Rough figures, taken from calculations and perturbed at random

| crystal | symmetry | system | theory | remark | transition level above valence band (+3/+1) [eV] |
|---|---|---|---|---|---|
| monoclinic HfO2 | P21/c | N–S complex (N_i–S_O) | approximate HSE | S_O–N_i(+3) can rearrange into a lower defect; S_O–N_i(+1) can rearrange into a lower defect; S_O–N_i can rearrange into a lower defect; a level of S_O–N_i may be missing | 1.74 |